crystal & symmetry & theory & elastic stiffness C12 [GPa] \\
\hline
Ir$_{2}$Nb$_{2}$Rh & I4/mmm & ML-r2SCAN meta-GGA & 209 \\